Compound  Symmetry  Functional  Result
Li2Al2W3TeO16  P2  ML-PBEsol+U, on the structure from r2SCAN  electronic dielectric constant 4.50
In2RaSe4  P4/nnc  ML-r2SCAN and r2SCAN+rVV10  electronic dielectric constant 5.70
Cd2Mg4SeS5  P3m1  ML-HSE06  electronic dielectric constant 4.34
As2ZnS2O14Te2  P-1  ML-HSE06  electronic dielectric constant 3.31
SrZn2O3  P42/mmc  ML-r²SCAN  ion-clamped dielectric constant (r²SCAN) 4.20
ZrTe2O6  P41212  ML-HSE06  electronic dielectric constant 3.84
Bi6In2Ta2Ra3O24  P-31m  ML-r2SCAN0  electronic dielectric constant 4.46
Sr3Zn5In2O11  F-43m  ML-r²SCAN  electronic dielectric constant 3.91
Rb3HSe2O8  C2/c  ML-HSE06  electronic dielectric constant 2.38
Mg3SnO4  Cmmm  ML-HSE06  electronic dielectric constant 4.31
YGdO2Cl2  C2  ML-r²SCAN  ion-clamped dielectric constant (r²SCAN) 3.74
BaCaY2F10  I4/mmm  ML-r2SCAN and r2SCAN+rVV10  electronic dielectric constant 2.38
TbRb5O4  Pmmn  ML-HSE06  electronic dielectric constant 2.74
Ca2MgN2  Cmc21  ML-r²SCAN  electronic dielectric constant 5.43
MnTl2Cl6  Fm-3m  ML-r2SCAN+rVV10 and HSE06  electronic dielectric constant 4.63
Nb14ZnLi12O42  P1  ML-r²SCAN  electronic dielectric constant 4.84
SrB3O5(OH)  Pna21  ML-r²SCAN  electronic dielectric constant 2.66
Ca2TeI2  R-3m  ML-r²SCAN  ion-clamped dielectric constant (r²SCAN) 4.28
Gd3BiO7  P21/c  ML-r²SCAN  electronic dielectric constant 4.69
Ag3CoAl3LiF16  P21/c  ML-r2SCAN+U and HSE06  electronic dielectric constant 2.38
Zn3Mg13As4Se6S4  Pm  ML-r²SCAN  ion-clamped dielectric constant (r²SCAN) 5.15
PbNi37O38  R-3  ML-r2SCAN+U and HSE06  electronic dielectric constant 5.32
C13H16O4S  P21  ML-HSE06  electronic dielectric constant 2.64
Cs3NaLi3Sc8AuO16  P-3m1  ML-r²SCAN  electronic dielectric constant 4.20
Ag2KF3  Cmc21  ML-r²SCAN  electronic dielectric constant 3.03
Li2InAlS4  I-4  ML-r2SCAN and r2SCAN+rVV10  electronic dielectric constant 4.33
CrSnPO6  P-31c  ML-HSE06, on the structure from r2SCAN+U  high-frequency dielectric constant (HSE06) 4.04
CuZnZr2O6  R-3  ML-PBE0  electronic dielectric constant 4.44
W2Rb2O7  Iba2  ML-r²SCAN  ion-clamped dielectric constant (r²SCAN) 3.96
Cr8BaO16  P-1  ML-r2SCAN+U and HSE06  electronic dielectric constant 6.88
Ta3UO10  P-1  ML-r2SCAN+U and PBEsol+U  electronic dielectric constant 5.50
MoO9  P-1  ML-r²SCAN  ion-clamped dielectric constant (r²SCAN) 3.26